# Properties predicted by machine learning for known or invented materials (not simulated directly)

[ML-HSE06] Mg2ZnF6 [Pnnm], (111) surface, from the bulk band edges: ionisation energy = 10.35 eV
[ML-r2SCAN with HSE06 band edges] monoclinic Ho2SiO5 [C2/c], Mg dopant on a Ho site (MgHo), in the growth that favours it most (remark: further charges may be stable): formation energy (E_F = E_g/2) = 0.10 eV
[ML-r2SCAN+rVV10 with HSE06 band edges] Zn5Te4S [Imm2], P on S's site (remark: further charges may be stable): ε(0/−) − E_v = 0.06 eV
[ML-r2SCAN with HSE06's shift] amorphous MgBON (41.8 at.% Mg, 8.6 at.% B, 39.7 at.% O and 9.9 at.% N) (remark: a learned potential made the glass; this method failed a lab check): predicted optical band gap (Tauc) = 3.78 eV
[ML-r2SCAN+rVV10] triclinic Cd12Ag10Se9S6O3 [P-1]: isotopically pure average lattice thermal conductivity at 300 K (r2SCAN, BTE) = 0.37 W/(m·K)
[ML-r2SCAN+rVV10] Mo(110) contact to 1L-WS2: rigid work of separation = 1.61 J m⁻²
[ML-vdW-DF3-opt2] Hg2Sb3I [C2/c]: heat of formation = -0.06 eV atom⁻¹
[ML-r2SCAN+rVV10] monoclinic Hg6Ge2SeS3F12 [C2]: heat of formation = -1.69 eV atom⁻¹